Machine-learning estimates, not calculations

compound	space group	system	theory	remark	result
polar orthorhombic hafnium dioxide	Pca21	substitutional Nb impurity at the Hf site complexed with a substitutional C impurity at the O site	estimated hybrid DFT (HSE06)	shallow levels aren't counted	(-1/+3) charge transition level above the VBM 2.83 eV
bixbyite indium sesquioxide	-	substitutional Na impurity at the In site complexed with a substitutional C impurity at the O site	ML-estimated hybrid DFT (HSE06)	shallow levels aren't counted	(+2/+4) charge transition level above the VBM 1.85 eV
elemental silicon	-	F interstitial defect complexed with a substitutional Mg atom	ML-estimated hybrid DFT (HSE06)	shallow levels aren't counted	acceptor ionization energy (-1/0) 0.53 eV
wurtzite GaN	P63mc	vacancy of N next to interstitial O	estimated hybrid DFT (HSE06)	shallow levels aren't counted	(-1/+1) charge transition level above the VBM 2.08 eV
sinoite (disilicon dinitride oxide)	-	O-on-Si antisite defect complexed with a substitutional Ca impurity at the Si site	surrogate hybrid DFT (HSE06)	shallow levels aren't counted	(+1/+2) charge transition level above the VBM 0.34 eV
4H-carborundum	P63mc	vanadium interstitial defect complexed with a F interstitial defect	surrogate hybrid DFT (HSE06)	shallow levels aren't counted	(+1/+2) charge transition level above the VBM 1.02 eV
hexagonal La2O3	P-3m1	Zr on La's site next to interstitial H	estimated hybrid DFT (HSE06)	shallow levels aren't counted	(0/+2) charge transition level above the VBM 3.33 eV
tetragonal strontium titanium oxide	I4/mcm	substitutional Fe impurity at the Ti site complexed with a substitutional Al impurity at the Ti site	ML-predicted hybrid DFT (HSE06)	shallow levels aren't counted	(0/+1) charge transition level above the VBM 0.55 eV
CuAu-I ordered InGaAs2	P-4m2	substitutional Re impurity at the In site complexed with an As-on-Ga antisite defect, an ordered alloy	estimated hybrid DFT (HSE06)	shallow levels aren't counted	(+1/+2) charge transition level above the VBM 0.36 eV
hexagonal germanium oxide	-	Ge-site vacancy complexed with a substitutional Ti impurity at the Ge site	ML-hybrid DFT (HSE06)	shallow levels aren't counted	acceptor ionization energy (-1/0) 3.17 eV
wurtzite BeO	P63mc	C on O's site next to Cu on Be's site	ML-hybrid DFT (HSE06)	shallow levels aren't counted	(0/+1) charge transition level above the VBM 3.4 eV
α-Al2O3	R-3c	interstitial H next to interstitial Mn	surrogate hybrid DFT (HSE06)	shallow levels aren't counted	(+4/+5) charge transition level above the VBM 0.27 eV
wurtzite AlN	P63mc	vacancy of N next to a vacancy of N	surrogate hybrid DFT (HSE06)	shallow levels aren't counted	(+4/+5) charge transition level above the VBM 0.03 eV
beta-trisilicon tetranitride	-	substitutional Te impurity at the N site complexed with a substitutional Lu impurity at the Si site	ML-estimated hybrid DFT (HSE06)	shallow levels aren't counted	(0/+1) charge transition level above the VBM 1.36 eV
carbon	Fd-3m	K interstitial defect complexed with a vacancy	ML-hybrid DFT (HSE06)	shallow levels aren't counted	acceptor ionization energy (-1/0) 2.46 eV
rutile TiO2	P42/mnm	C on Ti's site next to interstitial H	surrogate hybrid DFT (HSE06)	shallow levels aren't counted	acceptor ionization energy (-1/0) 2.88 eV